Neural-network predictions for possibly hypothetical materials (not simulated directly)

- MoP (0001) on Si (111): ML-r2SCAN+rVV10 with HSE06 band edges (remark: this method failed a lab check) φBn 0.43 eV